ML estimates for real and hypothetical materials (not first-principles results):

We ran ML-r2SCAN+rVV10 with HSE06 band edges on fcc Al(111)/cubic ScPtSb(100) (remark: this method failed a lab check) and found that its hole injection barrier is -0.05 eV.

We ran ML-DFT-r2SCAN on Ag2FeGaSe4 (I-42m) and found that its phonon contribution to the Helmholtz free energy (T = 1000 K) is -479 meV/atom.

We ran ML-r2SCAN+rVV10 on Pnma Sr2Ge(001) on F-43m CdSe(110), fit 2 and found that its shortest nearest-neighbour distance across the interface is 2.59 Å.

We ran ML-DFT-r2SCAN on RbZn4As3 (P4/mmm) and found that its transverse contraction ratio is 0.268.

We ran ML-r2SCAN+U on VOF (Pnma) and found that its pressure derivative of the band gap is -8 meV/GPa.

We ran ML-DFT-r2SCAN on La3Ru2Cu2Ge4 (Immm) and found that its ε_2^inter(5 eV) is 9.2.

When CsTl3(SeO4)2 (Cmcm) is calculated with ML-r2SCAN shifted to the HSE06 gap, the n_∞ is 1.90.

When SrSnInO3 (P21/m) is calculated with ML-r2SCAN+rVV10, the κ_ph,min is 0.680 W/m·K.